Estimates, from a fitted model

BaY2Al2ZnTe8's ML-estimated electron effective mass is 0.300 m0. Ca4OSe3's ML-estimated electron effective mass is 0.406 m0.